Surrogate-model predictions

{"formula": "Cmc21 Zn2PN3(100) on I4/mmm Ba2PbO4(110)", "xc": "ML-r2SCAN+rVV10", "work of separation [J/m²]": 1.19}
{"formula": "Pn-3m Cu2O(110) on P4/nmm BaZrN2(001)", "xc": "ML-r2SCAN+rVV10", "work of separation [J/m²]": 2.16}
{"formula": "tetragonal RuO2 (100) grown on orthorhombic YF3 (010)", "xc": "ML-r2SCAN+rVV10", "remark": "this method failed a lab check: work of separation", "work of separation [J/m²]": 1.5}
{"formula": "P63/mmc Zn(10-10) on Ibam V6Si5(011)", "xc": "ML-r2SCAN+rVV10", "work of separation [J/m²]": 2.67}
{"formula": "hexagonal V2AlC (10-10) grown on tetragonal Hf2Si (101)", "xc": "ML-r2SCAN+rVV10", "work of separation [J/m²]": 2.55}
{"formula": "cubic ZrRh3 (100) grown on cubic LaTe (100)", "xc": "ML-r2SCAN+rVV10", "work of separation [J/m²]": 2.83}
{"formula": "monoclinic Ni5Ge3 (100) grown on orthorhombic Pt2Ge3 (100)", "xc": "ML-r2SCAN+rVV10", "work of separation [J/m²]": 3.13}
{"formula": "cubic Ag (110) grown on orthorhombic SrSi6N8 (010)", "xc": "ML-r2SCAN+rVV10", "remark": "this method failed a lab check: work of separation", "work of separation [J/m²]": 1.22}
{"formula": "orthorhombic Pd3B (001) grown on trigonal SrMg2Sb2 (10-11)", "xc": "ML-r2SCAN+rVV10", "remark": "this method failed a lab check: work of separation", "work of separation [J/m²]": 1.65}
{"formula": "P63/mcm Ti5Si3(10-10) on Fm-3m NaH(100)", "xc": "ML-r2SCAN+rVV10", "remark": "this method failed a lab check: work of separation", "work of separation [J/m²]": 1.29}
{"formula": "cubic HfIr3 (110) grown on cubic ScPt3 (111)", "xc": "ML-r2SCAN+rVV10", "work of separation [J/m²]": 4.23}
{"formula": "tetragonal Mn2Au (103) grown on tetragonal NbAs (103)", "xc": "ML-r2SCAN+rVV10", "work of separation [J/m²]": 2.26}
{"formula": "cubic Ir2P (110) grown on tetragonal MgGeP2 (100)", "xc": "ML-r2SCAN+rVV10", "remark": "this method failed a lab check: work of separation", "work of separation [J/m²]": 2.48}
{"formula": "AgMg (110) coating on BiOCl (001)", "xc": "ML-r2SCAN+rVV10", "remark": "this method failed a lab check: a work of adhesion's change between two substrates", "work of separation [J/m²]": 0.44}
{"formula": "monoclinic Nb2Se (001) grown on tetragonal TiGa3 (001)", "xc": "ML-r2SCAN+rVV10", "work of separation [J/m²]": 1.87}
{"formula": "P-6m2 NbN(10-12) on Pm-3m YbIn(100)", "xc": "ML-r2SCAN+rVV10", "work of separation [J/m²]": 2.94}